Learned estimates of DFT results for possibly hypothetical materials (not simulated directly)

Within ML-HSE06 with spin–orbit coupling, In0.625Ga0.375As/In0.25Al0.75As0.25P0.75 on InP(001) (remark: this method failed a lab check) is found to have a VBM of In₀.₆₂₅Ga₀.₃₇₅As relative to In₀.₂₅Al₀.₇₅As₀.₂₅P₀.₇₅ of 0.50 eV.
Within ML-DFT-r2SCAN, Ga4Au5Ge (P4/mmm) is found to have an estimated band-gap energy of 0.00 eV.